{"formula": "Cs2KNbO4", "sg": "Pmn21", "xc": "ML-HSE06", "estimated band gap [eV]": 5.16}